Properties predicted by machine learning for possibly hypothetical materials

When AlLaBaOxNy glass (Al:La:Ba = 74:14:12, O:N = 68:32) is calculated with ML-r2SCAN+rVV10 (remark: a learned potential made the glass), the formation energy relative to the pure elements is -2.64 eV/atom. When Y₀.₈₁Zr₀.₁₉O₁.₅₉₅ glass is calculated with ML-r2SCAN+rVV10 (remark: a learned potential made the glass), the formation energy relative to the pure elements is -3.77 eV/atom. We ran ML-r2SCAN+rVV10 on amorphous In72Si19Ga9 oxide (remark: a learned potential made the glass) and found that its formation energy relative to the pure elements is -2.05 eV/atom. When Te₀.₇Sb₀.₃ glass is calculated with ML-r2SCAN+rVV10 (remark: a learned potential made the glass), the formation energy relative to the pure elements is 0.03 eV/atom. When Ge₀.₈₆Si₀.₁₄ glass is calculated with ML-r2SCAN+rVV10 (remark: a learned potential made the glass), the formation energy relative to the pure elements is 0.20 eV/atom. When Sn₀.₁Ge₀.₄Si₀.₁₆Sb₀.₃₄ glass is calculated with ML-r2SCAN+rVV10 (remark: a learned potential made the glass), the formation energy relative to the pure elements is 0.16 eV/atom. When glassy W₀.₅₉Ir₀.₃₈Cu₀.₀₃ is calculated with ML-r²SCAN (remark: a learned potential made the glass), the formation energy relative to the pure elements is 0.12 eV/atom. When TiAlOxNy glass (Ti:Al = 84:16, O:N = 45:55) is calculated with ML-r2SCAN+rVV10 (remark: a learned potential made the glass), the formation energy relative to the pure elements is -2.25 eV/atom. We ran ML-r2SCAN+rVV10 on Si₀.₅₂Ta₀.₄₈O₂.₂₄ glass (remark: a learned potential made the glass) and found that its formation energy relative to the pure elements is -2.98 eV/atom. When As₀.₁₆Te₀.₅₆Se₀.₂₈ glass is calculated with ML-r2SCAN+rVV10 (remark: a learned potential made the glass), the formation energy relative to the pure elements is 0.08 eV/atom. When non-crystalline Ga₂O₃-ZnO-In₂O₃-SnO₂ (22.3 mol% Ga₂O₃, 21.6 mol% SnO₂ and 12.8 mol% In₂O₃, balance ZnO) is calculated with ML-r2SCAN+rVV10 (remark: a learned potential made the glass), the formation energy relative to the pure elements is -1.79 eV/atom. We ran ML-r2SCAN+rVV10 on B₀.₃₇S₀.₆₃ glass (2.391 g/cc) (remark: a learned potential made the glass) and found that its formation energy relative to the pure elements is -0.21 eV/atom. When Zn₀.₂₃P₀.₁₁Se₀.₆₆ glass is calculated with ML-r2SCAN+rVV10 (remark: a learned potential made the glass), the formation energy relative to the pure elements is -0.27 eV/atom. We ran ML-r2SCAN+rVV10 on Ge₀.₃₁Si₀.₂₁Sb₀.₁₁Te₀.₃₇ glass (remark: a learned potential made the glass) and found that its formation energy relative to the pure elements is 0.10 eV/atom. When amorphous Sb41Ga31Sn28 oxide is calculated with ML-r2SCAN+rVV10 (remark: a learned potential made the glass), the formation energy relative to the pure elements is -1.71 eV/atom. When amorphous Y84Ga9N7 is calculated with ML-r²SCAN (remark: a learned potential made the glass), the formation energy relative to the pure elements is -0.22 eV/atom. We ran ML-r²SCAN on glassy Fe₀.₈₁Nb₀.₀₉Ti₀.₀₆P₀.₀₄ (remark: a learned potential made the glass) and found that its formation energy relative to the pure elements is 0.05 eV/atom. When amorphous In74Sn16Mg6Ga4 oxide is calculated with ML-r2SCAN+rVV10 (remark: a learned potential made the glass), the formation energy relative to the pure elements is -1.84 eV/atom. We ran ML-r2SCAN+rVV10 on AlYBaOxNy glass (Al:Y:Ba = 55:27:18, O:N = 80:20) (remark: a learned potential made the glass) and found that its formation energy relative to the pure elements is -2.97 eV/atom. We ran ML-r2SCAN+rVV10 on Si₀.₆C₀.₂₆B₀.₁₄ glass (2.314 g/cc) (remark: a learned potential made the glass) and found that its formation energy relative to the pure elements is 0.32 eV/atom. When SiNbZrOxNy glass (Si:Nb:Zr = 79:12:9, O:N = 55:45) is calculated with ML-r2SCAN+rVV10 (remark: a learned potential made the glass), the formation energy relative to the pure elements is -2.06 eV/atom. When amorphous Hf42Al27Ti19Sc12 oxide is calculated with ML-r2SCAN+rVV10 (remark: a learned potential made the glass), the formation energy relative to the pure elements is -3.54 eV/atom. We ran ML-r2SCAN+rVV10 on amorphous Bi65Zr18Ge17 oxynitride with 12% N (remark: a learned potential made the glass) and found that its formation energy relative to the pure elements is -1.73 eV/atom. When amorphous Si66Zn20Al9B5 oxide is calculated with ML-r2SCAN+rVV10 (remark: a learned potential made the glass), the formation energy relative to the pure elements is -2.74 eV/atom.